Estimates, from a fitted model

# ML-estimated volume per atom [Å³]; ML-estimated shear modulus [GPa]; ML-estimated melting temperature [K]; ML-estimated linear thermal expansivity [10⁻⁶/K]; ML-estimated thermal conductivity k [W/(m K)]
Ag1 Na3 Te2: 29 10.9 990 27.7 0.91
PrBaGa5: 24 35.6 1300 16.0 11.1
Nb3P7: 15.6 109 1800 7.4 14.7
Cl1 O1 Rb3: 31 10.5 850 28.4 0.89
Cu1 Sb1: 19.6 27.4 810 16.6 36.8
O4 Pb2 Te1: 18.2 16.3 1100 17.9 1.06
Au2Mn4O11: 10.7 74 1500 6.9 6.9
Mn5 O30 P4 Pb6 Ru3: 13.2 33.1 1300 10.4 1.57
Hf0.2Nb0.8As: 17.7 87 2200 8.3 7.6
F7 Pd2 Ru1: 13.2 21.2 940 11.5 3.64
Cl2 O12 Ti4 Zn5 (P21/c, no. 14): 13.3 39.3 1500 9.1 2.28
B4 Ir4 Pr1 (P42/n, no. 86): 12.8 85 2100 6.8 9.7
CuPH3CO4: 10.1 16.7 700 17.8 1.91
B2 F10 H1 Pr1: 12.4 14.3 500 20.0 1.61
Ca1 Co2 O6 Pr1: 10.6 81 1700 11.8 4.34
NaLaTe2: 34 15.9 1400 18.6 1.58